Al$_{3}$HfSi$_{2}$ (space group No. 194) by ML-r2SCAN → ε$_{2}$^inter(1.5 eV) 40.6
Br$_{15}$Mn$_{2}$Tb$_{10}$ (space group No. 2) by ML-r2SCAN+rVV10 → ε$_{2}$^inter(1.5 eV) 3.54
O$_{6}$PdPt$_{2}$Tl (space group No. 65) by ML-r2SCAN → ε$_{2}$^inter(1.5 eV) 2.56
Cd$_{2}$MnNa$_{3}$O$_{6}$ (space group No. 12) by ML-r2SCAN → ε$_{2}$^inter(1.5 eV) 0.97
GaGe$_{4}$InRu$_{8}$Ti$_{8}$ (space group No. 10) by ML-r2SCAN → ε$_{2}$^inter(1.5 eV) 28.1
FeGe$_{2}$YZn (space group No. 156) by ML-r2SCAN → ε$_{2}$^inter(1.5 eV) 22.2
B$_{2}$RhRuSr (space group No. 22) by ML-r2SCAN → ε$_{2}$^inter(1.5 eV) 11.7
Ir$_{3}$PdSr$_{2}$ (space group No. 25) by ML-r2SCAN → ε$_{2}$^inter(1.5 eV) 20.5
InMg$_{5}$Y$_{4}$ (space group No. 123) by ML-r2SCAN → ε$_{2}$^inter(1.5 eV) 25.2
Al$_{5}$CuPd$_{6}$ (space group No. 71) by ML-r2SCAN → ε$_{2}$^inter(1.5 eV) 1.99
CaMo$_{2}$Ni$_{3}$ (space group No. 123) by ML-r2SCAN → ε$_{2}$^inter(1.5 eV) 29.4
Ta$_{3}$TiW$_{8}$ (space group No. 156) by ML-r2SCAN → ε$_{2}$^inter(1.5 eV) 32.6